# Predictions of a model fitted to DFT (not calculations)

When Fe₈₂P₁₁Co₇ glass is calculated with ML-r2SCAN (remark: a learned potential made the glass), the formation energy per atom (E_form) is -0.02 eV per atom.
When amorphous In₁₆As₅Te₄S₇₅ is calculated with ML-r2SCAN+rVV10 (remark: a learned potential made the glass), the formation energy per atom (E_form) is -0.18 eV per atom.
When amorphous Zn55Al32Ni13 oxide is calculated with ML-r2SCAN+rVV10 (remark: a learned potential made the glass), the formation energy per atom (E_form) is -2.17 eV per atom.
We ran ML-r2SCAN+rVV10 on amorphous 79.5SiO₂–12Al₂O₃–8.4B₂O₃ (mol%) (remark: a learned potential made the glass) and found that its formation energy per atom (E_form) is -2.93 eV per atom.
When amorphous Al57Mo32B11 oxide is calculated with ML-r2SCAN+rVV10 (remark: a learned potential made the glass), the formation energy per atom (E_form) is -2.77 eV per atom.
When amorphous As₃₉Ge₂₀S₄₁ is calculated with ML-r2SCAN+rVV10 (remark: a learned potential made the glass), the formation energy per atom (E_form) is -0.09 eV per atom.
When amorphous Si₀.₉₁Al₀.₀₉O₁.₁₉N₀.₅₁ is calculated with ML-r2SCAN+rVV10 (remark: a learned potential made the glass), the formation energy per atom (E_form) is -2.31 eV per atom.
We ran ML-r2SCAN on amorphous Co31Fe38P25C6 (remark: a learned potential made the glass) and found that its formation energy per atom (E_form) is -0.09 eV per atom.
We ran ML-r2SCAN+rVV10 on amorphous C₄₃N₅₇ (2.618 g/cc) (remark: a learned potential made the glass) and found that its formation energy per atom (E_form) is -0.20 eV per atom.
We ran ML-r2SCAN+rVV10 on amorphous Sb₂₀Ga₅₃Te₂₇ (remark: a learned potential made the glass) and found that its formation energy per atom (E_form) is -0.08 eV per atom.
We ran ML-r2SCAN+rVV10 on amorphous Al67Ca33 oxide (remark: a learned potential made the glass) and found that its formation energy per atom (E_form) is -3.28 eV per atom.
When amorphous Co₄₂Si₃₅B₁₉Sc₄ is calculated with ML-r2SCAN (remark: a learned potential made the glass), the formation energy per atom (E_form) is -0.21 eV per atom.